ML-RPBE predicts that the (103) face of orthorhombic Sc3GeTe2 (Fddd) has an adsorption energy of O by RPBE of -1.1 eV.

ML-r2SCAN gives the amorphous SiO2/HfO2 interface modified by an oxide layer of 75 at.% W and 25 at.% Yb on a cation basis (remark: a learned potential made the glass; this method failed a lab check; the HfO2 is largely crystalline) a threshold shift of -0.14 V.

ML-r2SCAN predicts that the palladium antimonide/silicon(111) contact, with Y segregation has an interface energy of -0.1 J/m².

ML-r2SCAN predicts that Mn and Ta on each other's sites in TaMnSi (Amm2) (charge: 0) has an energy to exchange two nearby atoms of 1.2 eV.

ML-r2SCAN gives the (11-2) face of monoclinic Ga2TiF8 (C2/m) a surface energy of 0.2 J/m².

ML-HSE06 + spin-orbit coupling gives In0.8125Al0.1875As0.5625P0.4375/Zn0.25Cd0.125Mg0.625Se on InP(001) (remark: this method failed a lab check) an electron barrier from the first layer into the second of 0.5 eV.

ML-r2SCAN+rVV10 gives amorphous Ta90S10 oxide (remark: a learned potential made the glass) a density of 6.9 g/cm³.

ML-r2SCAN predicts that the SrTi–a-Al2O3 interface (remark: a learned potential made the glass) has a unrelaxed work of separation of 2.7 J/m².

ML-HSE06 with spin-orbit coupling where it matters, over all directions predicts that monoclinic Sr2Ge3HfO10 (Pc) has a mean electron effective mass of 0.5 electron masses.

ML-r2SCAN gives the calcium/c-BN(110) contact an interface energy of 2.4 J/m².

ML-r2SCAN with HSE06 band edges gives ScB12 on N-terminated diamond(001) (remark: this method failed a lab check) an electron barrier of 3.2 eV.

ML-r2SCAN predicts that Ga in Ir at 800 K has a free energy of segregation to grain boundaries of -0.4 eV.